formula & space group & system & method & remark & result \\
\hline
a-HfO2 covered by Pb3Ir & - & - & ML-DFT (r2SCAN) & a learned potential made the glass & rigid work of separation 0.2 J m-2 \\
orthorhombic IrWO4 (iridium tungsten oxide) & No. 63 & (010) facet & ML-r2SCAN+rVV10 & - & electron work function 5.7 eV \\
tetragonal Ga & No. 139 & dilute Mn dopant & ML-DFT (r2SCAN) & - & solution energy relative to the elemental solute -0.1 eV \\
a-SiO2/a-HfO2 heterostructure with a ternary oxide interlayer of 75 cation% Sn and 25 cation% Li & - & - & ML-DFT (r2SCAN) & a learned potential made the glass; this method failed a lab check; the HfO2 is largely crystalline & ΔV_th -0.27 V \\
Sn0.36W0.28In0.19Zn0.17O2.015 glass & - & - & ML-r2SCAN+rVV10 & a learned potential made the glass & mass density 6.6 g/cm³ \\
junction between Al0.875Ga0.125As and GaAs0.8125P0.1875 on a (001) GaAs substrate & - & - & ML-HSE06+SOC & this method failed a lab check & E_c(GaAs0.8125P0.1875) - E_c(Al0.875Ga0.125As) -0.1 eV \\
RbTa(AsO4)2 & C2/m & - & ML-DFT (r2SCAN) & - & estimated E_gap 3.7 eV \\
tetragonal K2MnV2O7 (potassium manganese vanadium oxide) & No. 113 & - & ML-r2SCAN+U and HSE06 & - & static ε_r 7 \\